TiN(001)/CaZrO3(001) interface; ML-r2SCAN+rVV10 with HSE06 band edges; electron barrier 1.17 eV
Pt(001)/YF3(010) interface; ML-r2SCAN+rVV10 with HSE06 band edges; electron barrier 4.78 eV
CoAl(110)/Na2O(111) interface; ML-r2SCAN+rVV10 with HSE06 band edges; electron barrier 2.61 eV
Co(0001)/Zr-terminated SrZrO3(010) interface; ML-r2SCAN+rVV10 with HSE06 band edges; electron barrier 2.08 eV
Pb(001)/BaSO4(001) interface; ML-r2SCAN+rVV10 with HSE06 band edges; electron barrier 4.00 eV
Zn(0001) on HfO2(001) (baddeleyite structure); ML-r2SCAN+rVV10 with HSE06 band edges; electron barrier 1.33 eV
CuPd(110) on Zr-ended CaZrO3(010) (orthorhombic perovskite structure); ML-r2SCAN+rVV10 with HSE06 band edges; electron barrier 2.66 eV
Al3Sc(111)/CaTiO3(001) interface; ML-r2SCAN+rVV10 with HSE06 band edges; electron barrier 0.01 eV
Ru(0001)/Sn-terminated SrSnO3(010) interface; ML-r2SCAN+rVV10 with HSE06 band edges; electron barrier 0.97 eV
Sn(100)/CaF2(110) interface; ML-r2SCAN+rVV10 with HSE06 band edges; electron barrier 4.35 eV
Pt(001)/Mg-terminated KMgF3(001) interface; ML-r2SCAN+rVV10 with HSE06 band edges; electron barrier 5.62 eV
Sn(100)/BeAl2O4(101) interface; ML-r2SCAN+rVV10 with HSE06 band edges; electron barrier 4.57 eV
Ce(111) on NaCl(001) (rock salt structure); ML-r2SCAN+rVV10 with HSE06 band edges; electron barrier 1.51 eV
Ti(0001)/Na2O(110) interface; ML-r2SCAN+rVV10 with HSE06 band edges; electron barrier -0.03 eV
Sn(100) on LaGaO3(120) (orthorhombic perovskite structure); ML-r2SCAN+rVV10 with HSE06 band edges; electron barrier 2.04 eV
TiN(001)/CaWO4(001) interface; ML-r2SCAN+rVV10 with HSE06 band edges; electron barrier 0.58 eV
Pb(111)/Sc2Si2O7(111) interface; ML-r2SCAN+rVV10 with HSE06 band edges; electron barrier 2.04 eV
Ni(001)/La2SiO5(100) interface; ML-r2SCAN+rVV10 with HSE06 band edges; electron barrier 2.67 eV
Cr(110) on Li2SiO3(100) (lithium metasilicate structure); ML-r2SCAN+rVV10 with HSE06 band edges; electron barrier 2.49 eV
In(101)/LaInO3(001) interface; ML-r2SCAN+rVV10 with HSE06 band edges; electron barrier 1.37 eV
Ca(001)/La2SiO5(100) interface; ML-r2SCAN+rVV10 with HSE06 band edges; electron barrier 1.20 eV
Sr(001)/Nb2O5(110) interface; ML-r2SCAN+rVV10 with HSE06 band edges; electron barrier 0.24 eV
Fe(110)/LaScO3(001) interface; ML-r2SCAN+rVV10 with HSE06 band edges; electron barrier 1.89 eV
Cu3Au(111)/LiF(001) interface; ML-r2SCAN+rVV10 with HSE06 band edges; electron barrier 6.42 eV
CuZn(110) on SiC(10−10) (4H structure); ML-r2SCAN+rVV10 with HSE06 band edges; electron barrier 1.78 eV
Ru(0001)/CaZrO3(001) interface; ML-r2SCAN+rVV10 with HSE06 band edges; electron barrier 1.89 eV
Cr(110)/CeO2(110) interface; ML-r2SCAN+rVV10 with HSE06 band edges; electron barrier 0.51 eV
Nb(110)/Sb2O3(100) interface; ML-r2SCAN+rVV10 with HSE06 band edges; electron barrier 1.00 eV
Pt(111)/Sr2TiO4(001) interface; ML-r2SCAN+rVV10 with HSE06 band edges; electron barrier 1.41 eV
Fe(110)/CeO2(110) interface; ML-r2SCAN+rVV10 with HSE06 band edges; electron barrier 0.66 eV
Tl(0001) on MgTiO3(0001) (ilmenite structure); ML-r2SCAN+rVV10 with HSE06 band edges; electron barrier 1.63 eV
K(110)/LiYF4(101) interface; ML-r2SCAN+rVV10 with HSE06 band edges; electron barrier 1.86 eV